Output of a DFT surrogate (not calculations):

Calculations on Zn(0001) on Pd2Si(10−11) (Fe2P structure) with ML-r2SCAN+rVV10 (remark: this method failed a lab check) yield a W_sep of 1.92 J m⁻².
With ML-r2SCAN+rVV10, we obtain for Ta₂Te₃(201̄) on top of niobium diantimonide (101̄) (remark: this method failed a lab check) a W_sep of 0.31 J m⁻².
With ML-DFT (r2SCAN), we obtain for molybdenum in contact with 4H-SiC(0001̄) a specific interfacial energy of 1.85 J m⁻².
With ML-DFT (r2SCAN), we obtain for ordered CuIn₀.₅Ga₀.₅O₂ [#164] (absolute temperature 300 K) a lattice thermal conductivity κl in the absence of isotopic disorder of 14.7 W m⁻¹ K⁻¹.
Calculations on amorphous Sb44Si21Se35 with ML-r2SCAN+D3 (remark: a learned potential made the glass) yield an estimated energy gap excluding band tails of 1.25 eV.
Calculations on Cs2LiNpPt2S6 [P21/c] with ML-DFT (r2SCAN) yield a ΔHf of -1.27 eV atom⁻¹.
Calculations on the 1L-ZrS₂/zirconium silicon sulfide interface with ML-r2SCAN+rVV10 yield an ideal work of separation (unrelaxed) of 0.27 J m⁻².
With ML-r2SCAN+rVV10 with HSE06 band edges, we obtain for the 1L-BiOCl/rhodium(110) interface (remark: this method failed a lab check) a φBn of -0.22 eV.
With ML-HSE06 + spin-orbit coupling, we obtain for Si0.5Ge0.5/Si0.375Ge0.625 on InP(001) (remark: this method failed a lab check) a conduction band step from the first layer to the second layer of 0.09 eV.
Calculations on K3GaSnGe3 [Pmn21] with ML-DFT (r2SCAN) yield an estimated band gap of 0.79 eV.
With ML-DFT (r2SCAN), we obtain for La₂Pt₅Ga₄ [#55] a plasma energy of 3.13 eV.
Calculations on Y₃TaO₇(010) on top of barium orthoplumbate (001) with ML-r2SCAN+rVV10 (remark: this method failed a lab check) yield a W_sep of 1.24 J m⁻².
With ML-DFT (r2SCAN), we obtain for CaLa₂Ga₂ [#127] an estimated band gap of 0.00 eV.
Calculations on nickel arsenide (101̄0) on top of copper indium sulfide (101) with ML-r2SCAN+rVV10 (remark: this method failed a lab check) yield a W_sep of 0.78 J m⁻².
With ML-DFT (r2SCAN), we obtain for the (001) surface of Co15Si3Ag2 [P4/n] a work function of 4.29 eV.
With ML-hybrid DFT (HSE06), we obtain for Ba₃TeO₄Br₂ [#38] an estimated band gap of 4.60 eV.